Machine-learning estimates, not calculations

Si, (Ag_{Si} + Cu_{i}) complex / ML-hybrid DFT (HSE06) (remark: shallow levels aren't counted) / transition level above valence band (0/-1) 0.75 eV
monoclinic HfO2 [P21/c], Ba on Hf's site next to interstitial Na / ML-estimated hybrid DFT (HSE06) / binding energy (positive if they attract) (Ba_Hf(0) + Na_i(+1) → Ba_Hf–Na_i(+1)) 0.37 eV
α-Al2O3, (Be_{Al} + Cu_{i}) complex / surrogate hybrid DFT (HSE06) / binding energy (positive if they attract) (Be_Al(0) + Cu_i(+2) → Be_Al–Cu_i(+2)) 1.74 eV
4H-SiC, (Si_{C} + Cu_{i}) complex / estimated hybrid DFT (HSE06) / binding energy (positive if they attract) (between neutral defects) 0.53 eV